Estimated by a model fitted to DFT

When PtSi(100) [Pnma] on top of Ti2GaN(0001) [P63/mmc] is calculated with ML-r2SCAN+rVV10, the separation work is 4.44 J/m^2. When MgSc2S4(110) [Fd-3m] on top of Ta3N5(001) [Cmcm] is calculated with ML-r2SCAN+rVV10, the separation work is 1.05 J/m^2. When TiSi2(001) [Cmcm] on top of Bi(0001) [R-3m] is calculated with ML-r2SCAN+rVV10, the separation work is 0.58 J/m^2. We ran ML-r2SCAN+rVV10 on I4/mcm Hf2Si(001) on P4/nmm BaHfN2(001) (remark: this method failed a lab check: work of separation) and found that its separation work is 0.91 J/m^2.